Surrogate-model predictions for real and hypothetical materials (not simulated directly).

- tetragonal Cs2K2Ba18In3Au4 in P4/m, #83: ML-r²SCAN bare plasma frequency ω_pl 1.31 eV
- orthorhombic intermetallic Ag2CoNiGa4 in Amm2, #38: ML-r²SCAN bare plasma frequency ω_pl 4.49 eV
- orthorhombic intermetallic Pd2Bi in Cmcm, #63: ML-r²SCAN bare plasma frequency ω_pl 4.78 eV
- hexagonal intermetallic CaNi2Rh3 in P6/mmm, #191: ML-r²SCAN unscreened plasma frequency ω_p from the r²SCAN functional 4.84 eV